Estimates, from a fitted model

compound | ML-estimated enthalpy of formation from the elements [eV/atom]
BaPuS₃ | -2.14
UNiO₄ | -2.61
ThAu₄ | -0.51
Na₃Th₉SbP₁₂ | -1.38
NpAg₂ | -0.08
Cs₂NaAmF₆ | -3.49
Cs₂NaPuBr₆ | -2.05
SrU₄O₁₃ | -3.28
Fe₅Th₀.₁Y₂.₉O₁₂ | -2.60
UZnO₄ (Pbcn, No. 60) | -2.77
UCo₂Si | -0.53